Machine-learning estimates, not calculations

We ran surrogate r2SCAN+rVV10 on Pm-3m LuMg(100) on Fm-3m Rh(110) and found that its interfacial work of separation is 5.03 J m-2. When Im-3m Nb(100) on R-3c Cr2O3(10-11) is calculated with surrogate r2SCAN+rVV10 (remark: this method failed a lab check: work of separation), the interfacial work of separation is 3.39 J m-2. We ran surrogate r2SCAN+rVV10 on Sb(0001) on Si-ended Mo3Si(110) (A15 structure) (remark: this method has passed no lab check, and failed one on pairs that react) and found that its interfacial work of separation is 1.14 J m-2. We ran surrogate r2SCAN+rVV10 on cubic HoTl(111)/tetragonal CoPt(001) and found that its interfacial work of separation is 3.71 J m-2. We ran surrogate r2SCAN+rVV10 on P-3m1 TiSe2(0001) on R-3m CuCrO2(1-102) (remark: this method failed a lab check: work of separation) and found that its interfacial work of separation is 0.56 J m-2. When monoclinic Sr₂Ru₃O₁₀(101̄)/orthorhombic SrZrO₃(010) is calculated with surrogate r2SCAN+rVV10 (remark: this method failed a lab check: work of separation), the interfacial work of separation is 1.79 J m-2. When Sr(001) on YB2(10−11) (aluminium diboride structure) is calculated with surrogate r2SCAN+rVV10 (remark: this method has passed no lab check, and failed one on pairs that react), the interfacial work of separation is 1.3 J m-2. We ran surrogate r2SCAN+rVV10 on hexagonal Hf(101̄1)/orthorhombic BaCl₂(001) (remark: this method failed a lab check: work of separation) and found that its interfacial work of separation is 0.87 J m-2. We ran surrogate r2SCAN+rVV10 on P21/c PrCuS2(001) on P42/nmc HfO2(101) and found that its interfacial work of separation is 0.96 J m-2. We ran surrogate r2SCAN+rVV10 on orthorhombic WP₂(111)/cubic TmTl(111) and found that its interfacial work of separation is 2.84 J m-2. We ran surrogate r2SCAN+rVV10 on hexagonal Sr(0001)/orthorhombic Ni₂Si(100) and found that its interfacial work of separation is 2.55 J m-2. When tetragonal Mo₅Si₃(110)/hexagonal Tc(0001) is calculated with surrogate r2SCAN+rVV10, the interfacial work of separation is 4.97 J m-2. We ran surrogate r2SCAN+rVV10 on Fd-3m HfW2(111) on I4/mmm TiH2(101) and found that its interfacial work of separation is 4.45 J m-2. We ran surrogate r2SCAN+rVV10 on cubic IrAs₃(110)/cubic CsPbBr₃(110) and found that its interfacial work of separation is 0.79 J m-2. We ran surrogate r2SCAN+rVV10 on cubic TaIr₃(111)/cubic CuAu₃(100) and found that its interfacial work of separation is 3.84 J m-2. We ran surrogate r2SCAN+rVV10 on tetragonal Ti₂N(110)/rhombohedral RbDyO₂(0001) (remark: this method failed a lab check: work of separation) and found that its interfacial work of separation is 0.44 J m-2. We ran surrogate r2SCAN+rVV10 on cubic LaCd(100)/orthorhombic InGaN₂(010) [wurtzite (10-10)] (remark: this method failed a lab check: work of separation) and found that its interfacial work of separation is 2.64 J m-2. We ran surrogate r2SCAN+rVV10 on hexagonal C(0001)/tetragonal PbBrF(001) (remark: this method failed a lab check: work of separation) and found that its interfacial work of separation is 0.24 J m-2. We ran surrogate r2SCAN+rVV10 on hexagonal Co(101̄1)/cubic LaCd(100) and found that its interfacial work of separation is 3.26 J m-2. We ran surrogate r2SCAN+rVV10 on hexagonal PtSn(101̄0)/cubic ThP(100) and found that its interfacial work of separation is 1.61 J m-2. We ran surrogate r2SCAN+rVV10 on I4/mmm Ba2SnO4(001) on I41/amd Mg2NF(001) and found that its interfacial work of separation is 1.53 J m-2. We ran surrogate r2SCAN+rVV10 on rhombohedral Ni₃S₂(101̄1)/hexagonal MoP(101̄1) and found that its interfacial work of separation is 2.29 J m-2. When hexagonal Ti₃AlC₂(0001)/cubic LuPd(111) is calculated with surrogate r2SCAN+rVV10, the interfacial work of separation is 3.21 J m-2. When Im-3m W(110) on P6/mmm NbAu2(10-11) is calculated with surrogate r2SCAN+rVV10, the interfacial work of separation is 4.9 J m-2.